Estimates, from a fitted model

# ML-estimated bulk modulus B [GPa]; ML-estimated Debye temperature [K]; ML-estimated formation enthalpy [eV per atom]
In9 Mn2 Y5 = 70 246 -0.48
hexagonal samarium(III) hydride (P-3c1, No. 165) = 78 397 -0.61
O5 Y4 = 130 457 -3.6
cobaltic sulfide = 100 454 -0.53
Mo5 S2 Si1 = 200 354 -0.44
Na0.7CaTl1.3C2O6 = 48 289 -1.9
Br4 Ru1 = 12 128 -0.39
R3m In0.9Al0.1S = 38 209 -0.75
Fe1 O1 Pt1 = 200 292 -1.0
MnB2F7.5H0.5 (Pnma, No. 62) = 26 293 -2.9
Cr2 Ga1 Rh1 = 170 420 -0.31
O10 S3 Zn1 (P-1, No. 2) = 29 340 -1.5
N2 Ni1 Pt1 = 220 373 0.18
Te4 Y1 = 38 175 -0.8
Fe1 K1 O8 P2 Zn1 = 64 438 -2.3
Co1 P3 Si2 = 120 576 -0.36
niobium hemicarbide = 240 494 -0.60
Ge2 Mg1 Ni1 O7 Pb1 = 100 389 -1.9
Br1 Mg1 O1 = 33 285 -2.1
Mg0.45Mn0.55Cr2O4 = 200 589 -2.5
F2 Te1 = 26 200 -1.7
Ca1 Ta6 = 140 226 0.08
Ag2 Ba1 F7 In1 = 55 237 -2.5
O5 Ru4 = 270 505 -0.9
Cs2 Ge2 Ni1 O6 = 52 276 -1.9
Ir2 O1 = 290 301 -0.07
In0.2Sn0.8 = 47 148 -0.05
C2/c TbDyO3 = 160 401 -3.8
Al3 C3 Cr4 Y2 = 130 532 -0.38
C1 Cu1 Re1 Ru1 = 270 375 0.04
La2 O16 Pd1 Se4 = 44 276 -1.5
Ca0.53Ni0.47O = 120 493 -2.3